Surrogate-model predictions

surrogate HSE06 run on aluminium nitride, substitutional zinc on the aluminum site complexed with substitutional silicon on the aluminum site (Zn_Al–Si_Al) finished: binding energy of the complex (Si_Al[+] + Zn_Al[0] → (Si_Al-Zn_Al)[+], > 0 is attractive) = 0.16 eV
ML-predicted HSE06 run on alpha-quartz germanium(IV) oxide, substitutional lithium on the germanium site complexed with substitutional beryllium on the germanium site (Li_Ge–Be_Ge) finished: binding energy of the complex (Be_Ge[0] + Li_Ge[0] → (Be_Ge-Li_Ge)[0], > 0 is attractive) = 2.33 eV
estimated HSE06 run on gallium monoarsenide, substitutional magnesium on the gallium site complexed with substitutional lithium on the gallium site (Mg_Ga–Li_Ga) finished: binding energy of the complex (Li_Ga[2-] + Mg_Ga[-] → (Li_Ga-Mg_Ga)[3-], > 0 is attractive) = -0.61 eV
ML-predicted HSE06 run on 3C-SiC [F-43m], Mo on C's site next to P on C's site finished: binding energy of the complex (neutral pair from neutral constituents, > 0 is attractive) = -0.07 eV
surrogate HSE06 run on monoclinic HfO2 [P21/c], As on Hf's site next to interstitial Cu finished: binding energy of the complex (Fermi level at the host's own trapped hole's level, > 0 is attractive) = -0.37 eV
surrogate HSE06 run on ordered Hf₀.₅Zr₀.₅O₂ [Pc], substitutional yttrium on the zirconium site complexed with substitutional sodium on the zirconium site (Y_Zr–Na_Zr), an ordered alloy finished: binding energy of the complex (Na_Zr[3-] + Y_Zr[-] → (Na_Zr-Y_Zr)[4-], > 0 is attractive) = -0.42 eV
ML-HSE06 run on gallium mononitride, interstitial beryllium atom complexed with substitutional tantalum on the gallium site (Beᵢ–Ta_Ga) finished: binding energy of the complex (Ta_Ga[0] + Beᵢ[2+] + e⁻ → (Ta_Ga-Beᵢ)[+], > 0 is attractive) = 0.79 eV
ML-estimated HSE06 run on α-aluminum(III) oxide, substitutional iron on the aluminum site complexed with substitutional iron on the aluminum site (Fe_Al–Fe_Al) finished: binding energy of the complex (neutral pair from neutral constituents, > 0 is attractive) = 0.29 eV
ML-predicted HSE06 run on cubic scandium sesquioxide, native oxygen interstitial complexed with substitutional hafnium on the scandium site (Oᵢ–Hf_Sc) finished: binding energy of the complex (neutral pair from neutral constituents, > 0 is attractive) = 2.8 eV
estimated HSE06 run on indium monophosphide, substitutional tantalum on the indium site complexed with a phosphorus antisite on the indium site (Ta_In–P_In) finished: binding energy of the complex (P_In[0] + Ta_In[+] → (P_In-Ta_In)[+], > 0 is attractive) = 0.53 eV
ML-HSE06 run on α-beryllium monoxide, vacant oxygen site complexed with substitutional lithium on the beryllium site (Va_O–Li_Be) finished: binding energy of the complex (Li_Be[-] + Va_O[0] → (Li_Be-Va_O)[-], > 0 is attractive) = 0.56 eV
ML-estimated HSE06 run on zinc-blende SiGe [F-43m], O on Ge's site next to interstitial Fe, an ordered alloy finished: binding energy of the complex (O_Ge[0] + Feᵢ[0] → (O_Ge-Feᵢ)[0], > 0 is attractive) = 1.16 eV